# Estimates from a network trained on simulations for known or invented materials

Calculations on Al0.375Ga0.625N/In0.0625Al0.375Ga0.5625N on Al0.375Ga0.625N(10−10) with ML-HSE06 + SOC yield a predicted E$_g$(In$_{0.0625}$Al$_{0.375}$Ga$_{0.5625}$N) of 3.76 eV.
With ML-r²SCAN+rVV10 and r²SCAN, we obtain for SrLaAgTe2S (Cmcm) a m$_{pol}$ (holes) of 0.75 m₀.
With ML-r²SCAN and HSE06, we obtain for Lu$_2$SrO$_4$ (I4/mmm, tetragonal) a highest polar LO phonon frequency of 684 cm⁻¹.
Calculations on Sn$_2$WO$_6$ (P$\bar{1}$, triclinic) with ML-r²SCAN+U shifted to the HSE06 gap yield a long-wavelength Δn of 0.202.
Calculations on Ir$_2$VGa (Fm$\bar{3}$m, cubic) with ML-DFT (r2SCAN) yield a volume-specific absorption cross-section σ$_{abs}$/V of a small sphere in H₂O (700–1350 nm) of 3.07 μm²/μm³.
Calculations on ordered ZnS$_{0.5}$Se$_{0.5}$ (P3m1, trigonal) with ML-r²SCAN+rVV10 and r²SCAN yield a magnitude of the hydrostatic piezoelectric strain constant of 0.44 pC/N.
Calculations on Nb$_2$PdZr$_3$ (Pmm2, orthorhombic) with ML-DFT (r2SCAN) yield a volume-specific absorption cross-section σ$_{abs}$/V of a small sphere in H₂O (400–700 nm) of 13.7 μm²/μm³.
Calculations on GaLa3 (I4/mmm) with ML-DFT (r2SCAN) yield a formation energy per atom including spin-orbit coupling of -0.31 eV per atom.
Calculations on Y$_5$Ir$_4$Au (P4/mmm, tetragonal) with ML-DFT (r2SCAN) yield a magnetic moment of 0.000 μB per atom.
Calculations on CaReF$_6$ (Fm$\bar{3}$m, cubic) with ML-DFT (r2SCAN) yield a splitting between the top valence band and the next same-spin band of 0.013 eV.
With ML-DFT (r2SCAN), we obtain for Pd2Au4Zn3 (C2/m) an interband contribution to ε$_2$ at 1 eV of 26.1.
Calculations on Mg$_3$Bi$_2$Sb$_4$Se$_{12}$ (P$\bar{1}$, triclinic) with ML-hybrid DFT (HSE06) yield a predicted minimum direct energy gap of 1.39 eV.
With ML-r²SCANh, of the electrons alone, at long wavelengths, we obtain for Ba$_3$ZnTiWO$_9$ (P3m1, trigonal) a birefringence of 0.030.
With ML-DFT (r2SCAN), we obtain for Sr2YTaO6 (P21/c) a mean phonon frequency of 300 cm⁻¹.
With ML-r²SCAN + SOC, we obtain for Sb$_4$H$_6$N$_{10}$ (P2$_1$/c, monoclinic) a linear-in-k valence-band spin-splitting parameter of 0.0000 eV Å.
Calculations on Mg$_2$RhSbO$_6$ (R3, rhombohedral) with ML-DFT (r2SCAN) yield a total intensity of the IR-active modes of 6769 km/mol.